ML-r²SCAN+SOC predicts that Cs2NaBiBr6 (Fm-3m) has a spin splitting ΔEVB of 0.00 meV.
ML-r²SCAN with HSE06 band edges gives zirconium replacing indium in Rh2O3(II)-type In₂O₃ (remark: further charges may be stable) a transition level ε(+/0) measured down from the CBM of 0.00 eV.